# Learned estimates of DFT results for materials that may not exist

With ML-r²SCAN, we obtain for CuS2 (R3m) an ω$_{p}$,max of 4.5 eV.
With ML-r²SCAN, we obtain for La$_{2}$FeMg (Cmmm) an ω$_{p}$,max of 3.3 eV.
With ML-r²SCAN, we obtain for LaYCo2 (Cmmm) an ω$_{p}$,max of 2.1 eV.
With ML-r²SCAN, we obtain for Mg$_{3}$CrIn$_{6}$GaPd$_{4}$Pb$_{3}$ (Pm) an ω$_{p}$,max of 4.6 eV.
Calculations on La$_{4}$Co$_{3}$Bi$_{8}$ (P$\bar{4}$m2) with ML-r2SCAN+rVV10 yield an ω$_{p}$,max of 4.2 eV.
Calculations on CrCuSc$_{2}$ (P2$_{1}$) with ML-r²SCAN yield an ω$_{p}$,max of 1.9 eV.
With ML-r²SCAN, we obtain for Nb5CrCo2 (I4/mmm) an ω$_{p}$,max of 4.6 eV.
Calculations on CuAg7Sc4 (P-1) with ML-r²SCAN yield an ω$_{p}$,max of 3.7 eV.
With ML-r²SCAN, we obtain for ZrCuAs (P$\bar{6}$m2) an ω$_{p}$,max of 1.9 eV.
Calculations on Hf$_{5}$Ti$_{3}$V$_{17}$W$_{11}$ (I4/mmm) with ML-r²SCAN yield an ω$_{p}$,max of 4.4 eV.
Calculations on Fe2Sn (I4/mmm) with ML-r²SCAN yield an ω$_{p}$,max of 6.5 eV.
With ML-r²SCAN, we obtain for La$_{2}$Sn$_{6}$InAs (C2/m) an ω$_{p}$,max of 4.4 eV.